## CdMgTe2 [I-42d], interstitial H
an ML model of the study of a defect (r2SCAN+rVV10, against HSE06's band edges) results
remark: further charges may be stable
ΔE_f of the defect at midgap under optimal growth conditions for its formation: 2.05 eV

## Zn₉Sn₃Se₂O₁₉ [P6₃/mmc], O monovacancy, in the growth that favours it most
ML-r2SCAN with HSE06 band edges results
remark: further charges may be stable
formation energy with the Fermi level at midgap: 1.10 eV

## NaIrS₂ [P3̄m1], H at an interstitial site
an ML model of the study of a defect (r2SCAN, against HSE06's band edges) results
remark: further charges may be stable
ΔE_f of the defect at midgap under optimal growth conditions for its formation: 2.09 eV

## ordered Hf₀.₇₅Ti₀.₂₅O₂ [P1̄], Lu incorporated on the Hf sublattice, in the growth that favours it most
ML-r2SCAN with HSE06 band edges results
remark: further charges may be stable
formation energy with the Fermi level at midgap: 0.56 eV

## NaDySe2 [R-3m], As on Se's site, in the growth that favours it most
ML-r2SCAN+rVV10 with HSE06 band edges results
remark: further charges may be stable
formation energy with the Fermi level at midgap: 0.86 eV

## ordered AlAs₀.₅P₀.₅ [P4̄m2], Pd at an interstitial site
an ML model of the study of a defect (r2SCAN, against HSE06's band edges) results
remark: further charges may be stable
ΔE_f of the defect at midgap under optimal growth conditions for its formation: 1.77 eV

## WSeS [P-3m1], Cl on Se's site, in the growth that favours it most
ML-r2SCAN+rVV10 with HSE06 band edges results
remark: further charges may be stable
formation energy with the Fermi level at midgap: 1.01 eV

## Mg₂BeCdS₄ [I4̄2m], Mg monovacancy, in the growth that favours it most
ML-r2SCAN with HSE06 band edges results
remark: further charges may be stable
formation energy with the Fermi level at midgap: 1.71 eV

## Sc₂WO₆ [P4₂/mnm], Ti incorporated on the Sc sublattice, in the growth that favours it most
ML-r2SCAN with HSE06 band edges results
remark: further charges may be stable
formation energy with the Fermi level at midgap: -0.91 eV

## In₄SnS₄ [Pa3̄], Ir at an interstitial site
an ML model of the study of a defect (r2SCAN, against HSE06's band edges) results
remark: further charges may be stable
ΔE_f of the defect at midgap under optimal growth conditions for its formation: 3.08 eV

## Al₄B₆Te₁₅ [R3], Pt incorporated on the Al sublattice, in the growth that favours it most
ML-r2SCAN with HSE06 band edges results
remark: further charges may be stable
formation energy with the Fermi level at midgap: 1.91 eV

## Sr₂BiV₃O₁₁ [P1̄], Tc incorporated on the vanadium sublattice, in the growth that favours it most
ML-r2SCAN with HSE06 band edges results
remark: further charges may be stable
formation energy with the Fermi level at midgap: 0.24 eV

## praseodymium oxybromide (PrOBr) [P4/nmm], Tb incorporated on the Pr sublattice, in the growth that favours it most
ML-r2SCAN+rVV10 with HSE06 band edges results
remark: further charges may be stable
formation energy with the Fermi level at midgap: 0.08 eV

## AgInGeTe₄ [I4̄], Co incorporated on the Ag sublattice, in the growth that favours it most
ML-r2SCAN+rVV10 with HSE06 band edges results
remark: further charges may be stable
formation energy with the Fermi level at midgap: 0.80 eV

## Ca₂MgO₃ [P3̄m1], F incorporated on the O sublattice, in the growth that favours it most
ML-r2SCAN with HSE06 band edges results
remark: further charges may be stable
formation energy with the Fermi level at midgap: -0.78 eV

## ZnTiO3 [R3c], Sb on Ti's site
an ML model of the study of a defect (r2SCAN, against HSE06's band edges) results
remark: further charges may be stable
ΔE_f of the defect at midgap under optimal growth conditions for its formation: -0.58 eV

## Ruddlesden–Popper Ba₃Zr₂O₇, Cr incorporated on the Zr sublattice, in the growth that favours it most
ML-r2SCAN with HSE06 band edges results
remark: further charges may be stable
formation energy with the Fermi level at midgap: 0.47 eV

## Mg₂BeO₃ [P321], native Be interstitial, in the growth that favours it most
ML-r2SCAN with HSE06 band edges results
remark: further charges may be stable
formation energy with the Fermi level at midgap: 1.55 eV

## ordered Sn₀.₇₅Ge₀.₂₅O₂ [Immm], Fe incorporated on the Sn sublattice, in the growth that favours it most
ML-r2SCAN with HSE06 band edges results
remark: further charges may be stable
formation energy with the Fermi level at midgap: 1.25 eV

## LaOBr [P4/nmm], O on Br's site, in the growth that favours it most
ML-r2SCAN+rVV10 with HSE06 band edges results
remark: further charges may be stable
formation energy with the Fermi level at midgap: 1.29 eV

## NaAg₃HfTe₄ [P4̄3m], H at an interstitial site
an ML model of the study of a defect (r2SCAN, against HSE06's band edges) results
remark: further charges may be stable
ΔE_f of the defect at midgap under optimal growth conditions for its formation: 1.73 eV

## carbon (C) [Fd3̄m], H at an interstitial site, in the growth that favours it most
ML-r2SCAN with HSE06 band edges results
remark: further charges may be stable
formation energy with the Fermi level at midgap: 5.87 eV

## La₂SnO₄ [P2₁/c], Zr incorporated on the La sublattice, in the growth that favours it most
ML-r2SCAN with HSE06 band edges results
remark: further charges may be stable
formation energy with the Fermi level at midgap: 1.19 eV

## tungsten trioxide (WO₃) [Pbcm], Nb incorporated on the W sublattice
an ML model of the study of a defect (r2SCAN, against HSE06's band edges) results
remark: further charges may be stable
ΔE_f of the defect at midgap under optimal growth conditions for its formation: 1.37 eV